* non-crystalline SeS (atomic ratio Se:S = 92:8): ML-r2SCAN+rVV10 (remark: a learned potential made the glass) Young's modulus of elasticity 11 GPa
* Mg3SrSiN4 (I4_1/a), aluminum atom occupying a silicon lattice site: ML-hybrid DFT (HSE06) (remark: further charges may be stable) (0/-1) thermodynamic transition level above the valence band edge 0.5 eV
* NaNpWO4(SO4) (C2): ML-DFT (r2SCAN) electron effective mass m* 4 m0
* Zr3Au on Ge(110): ML-DFT (r2SCAN) interfacial energy -0.6 J/m2
* MgNiIr2B (magnesium nickel iridium boride) (P4/mmm): ML-DFT (r2SCAN) bare plasma frequency ω_pl 3.5 eV
* MgMn2ZnO6 (magnesium manganese zinc oxide) (P-1): ML-DFT (r2SCAN) effective mass of holes 4 m0
* GdSi2 on O-terminated diamond(111): ML-DFT (r2SCAN) interfacial energy -6.1 J/m2
* BAs (F-43m), hydrogen interstitial defect: ML-hybrid DFT (HSE06) (remark: further charges may be stable) (+1/0) thermodynamic transition level above the valence band edge 0.7 eV
* intermetallic CaMg11Bi8 (111) surface (P4_2/mnm), from the bulk band edges: ML-hybrid DFT (HSE06) ionisation energy 4.1 eV
* intermetallic TiMnNiAl (F-43m), neutral missing titanium atom, Ti-rich: ML-DFT (r2SCAN) E_f 3.2 eV
* LiBaLuS3 (lithium barium lutetium sulfide) (C2/m): ML-hybrid DFT (HSE06) estimated electronic band gap 2.5 eV
* Rb2TeCl6 (110) (Fm-3m) on top of GaN (11-20) (P6_3mc): ML-r2SCAN+rVV10 with HSE06 band edges VBO (Rb2TeCl6 − GaN) -1.2 eV
* CaGe2O5 (Pbam), cobalt atom occupying a germanium lattice site, under the most favorable growth conditions for the defect: ML-r2SCAN with HSE06 band edges (remark: further charges may be stable) formation energy with the Fermi level at midgap 0.8 eV
* non-crystalline Ti–B–Al–O–N (27.7 at.% Ti, 6.3 at.% B, 5.5 at.% Al, 35.1 at.% O and 25.4 at.% N): ML-r2SCAN+rVV10 (remark: a learned potential made the glass) Young's modulus of elasticity 151 GPa
* intermetallic SrPd9Zn4 (10-11) surface (R3c): ML-DFT (r2SCAN) specific surface energy 1.3 J/m2
* Rb3YF6 (rubidium yttrium fluoride) (C2/c): ML-DFT (r2SCAN) ΔE_f -3.6 eV/atom
* ordered Ga0.75Al0.25P (P-43m), phosphorus-on-aluminum antisite defect: ML-r2SCAN with HSE06 band edges (remark: further charges may be stable) (0/-1) thermodynamic transition level above the valence band edge 2.1 eV
* Al2O3 with a Ba3Ta overlayer: ML-DFT (r2SCAN) (remark: a learned potential made the glass) W_sep (unrelaxed) 2.4 J/m2
* W(110) on SiC(10−10) (4H structure): ML-r2SCAN+rVV10 with HSE06 band edges Schottky barrier Φ_n 1.5 eV
* Ca4PI5 (P-1): ML-r2SCAN+rVV10 effective mass of holes 1.8 m0
* intermetallic Th2Ni7 (R-3m): ML-r2SCAN, quasi-harmonic to first order mean linear thermal expansion coefficient at room temperature from r2SCAN 11 ppm/°C
* Cs4SrU3O12 (Im-3m): ML-DFT (r2SCAN) electron effective mass m* 26 m0
* NiTe2 contact to single-layer SnSe2: ML-r2SCAN+rVV10 W_ad (unrelaxed) 0.3 J/m2
* pyrite-type SiN2, carbon atom occupying a nitrogen lattice site: ML-r2SCAN with HSE06 band edges (remark: further charges may be stable) (0/-1) thermodynamic transition level above the valence band edge 1.1 eV
* amorphous Ta43Si36Ti21 oxide: ML-r2SCAN+rVV10 (remark: a learned potential made the glass) mass density 4.9 g/cc
* orthorhombic antiperovskite Ca3GeO (Pnma): ML-DFT (r2SCAN) electronic dielectric permittivity ε_el (r2SCAN meta-GGA) 13
* Sc2RbK2Cs3Sb4 (P-1): ML-HSEsol estimated electronic band gap 1.7 eV
* TlAgS (thallium silver sulfide) (Pnma): ML-DFT (r2SCAN) high-frequency relative permittivity 11
* NiSi2 (110) (Fm-3m) contact on HfO2 (100) (P4_2/nmc): ML-r2SCAN+rVV10 with HSE06 band edges (remark: this method failed a lab check) Schottky barrier Φ_n 2.1 eV
* intermetallic BaSr3Ir (Pm): ML-r2SCAN+rVV10 ΔE_f -0.1 eV/atom
* intermetallic Ca6ZnAl (I4/mmm): ML-DFT (r2SCAN) shear modulus of elasticity 16 GPa
* crystalline Nb3Ru on amorphous ZrO2 with 7 O/nm² between them: ML-DFT (r2SCAN) (remark: a learned potential made the glass; this method failed a lab check) metal gate effective work function 4.0 eV